Values estimated by a neural network for materials that may not exist (not calculations):

| Crystal | Space group | Case | Theory | Remark | Result |
|---|---|---|---|---|---|
| amorphous Al81Ba19 oxynitride with 30% N | - | - | ML-r²SCAN+rVV10 | a learned potential made the glass | density 3.72 g/cm³ |
| monoclinic Nb2O5(100)/orthorhombic SnS(100) heterojunction | - | - | ML-r²SCAN+rVV10 with HSE06 band edges | - | valence offset (film less substrate) -3.65 eV |
| S13Se3Sr3W3 | Ama2 | T = 300 K | ML-DFT-r2SCAN | - | isotopically pure lattice thermal conductivity 0.56 W/(m K) |
| Ba2Bi3O8 | P-1 | - | ML-r²SCAN+U | - | estimated band gap 0.77 eV |
| tetragonal TaTe4(100) contact to rhombohedral CsGeI3(11-20) | - | - | ML-r²SCAN+rVV10 with HSE06 band edges | this method failed a lab check | electron barrier 0.54 eV |
| Ge3O8Zn2 | P-3 | - | ML-DFT-HSE06 | - | electronic permittivity 3.58 |
| AlIr | Pnma | V_Al⁰, Al-rich | ML-DFT-r2SCAN | - | formation energy 3.18 eV |
| PS2 | C2 | - | ML-r²SCAN+D4 | without LO-TO splitting | highest zone-center phonon frequency 558 cm-1 |
| YSc5S6 | C2/m | - | ML-DFT-r2SCAN | - | shear modulus 57 GPa |
| cubic CeO2(111)/tetragonal CdGeAs2(100) | - | - | ML-r²SCAN+rVV10 | this method failed a lab check | work of separation 0.73 J/m² |
| MgCr4Se8 | P6322 | - | ML-DFT-r2SCAN | - | plasma frequency 1.20 eV |
| barylite-1O (BaBe2O7Si2) | - | Ca_Be, defect formation energy minimized over growth conditions | ML-r²SCAN with HSE06 band edges | further charges may be stable | formation energy with Fermi level in mid gap 2.21 eV |
| NH4Co(HCO2)F2 | C2/c | - | ML-DFT-HSE06 | - | electronic permittivity 2.39 |
| Na2MnP2O7 | P1 | at 300 K | ML-r²SCAN+U | - | isotopically pure lattice thermal conductivity 1.26 W/(m K) |
| Ge0.625Si0.375–Ge heterointerface on GaAs(001) | - | - | ML-HSE06+SOC | this method failed a lab check | electron barrier from the first layer into the second 0.16 eV |
| (10-1) O7Rb2Sc4 surface | P21/m | - | an ML model of the study of adsorption in HSE06+D4 (starting from r²SCAN's structures) | - | adsorption energy of NH3 by HSE06+D4 -1.00 eV |